Approximate values from a learned model for real and hypothetical materials (not first-principles results):

At the ML-r2SCAN level, Zn6Mg3Hf6Er2Dy (Pm) shows a K0 of 83 GPa.